Machine-learning estimates, not calculations

| formula | theory | remark | result |
|---|---|---|---|
| MgB₂ (101̄1)/Nb₂GaC (0001) interface | surrogate r²SCAN+rVV10 | - | work per unit area to separate the interface into two free surfaces 4.16 J m-2 |
| I4/mmm CaO2(001) on F-43m NdPdBi(100) | surrogate r²SCAN+rVV10 | - | work per unit area to separate the interface into two free surfaces 2 J m-2 |
| LiZnN (110)/ZnWO₄ (010) interface | surrogate r²SCAN+rVV10 | - | work per unit area to separate the interface into two free surfaces 1.09 J m-2 |
| Hf₅Si₃ (101̄0)/CaF₂ (110) interface | surrogate r²SCAN+rVV10 | this method failed a lab check: work of separation | work per unit area to separate the interface into two free surfaces 1.31 J m-2 |
| P-42m AgIn5Se8(001) on F-43m SiGe(110) | surrogate r²SCAN+rVV10 | - | work per unit area to separate the interface into two free surfaces 0.61 J m-2 |
| TiB (101)/Hf₅Te₄ (110) interface | surrogate r²SCAN+rVV10 | - | work per unit area to separate the interface into two free surfaces 2.11 J m-2 |
| Ir (001) on top of scheelite-structured SrMoO₄ (112) | surrogate r²SCAN+rVV10 | this method failed a lab check: a work of adhesion's change between two substrates | reversible work per unit area to separate the interface into two free surfaces 0.97 J m-2 |
| NbB (001)/Sn (100) interface | surrogate r²SCAN+rVV10 | - | work per unit area to separate the interface into two free surfaces 2.67 J m-2 |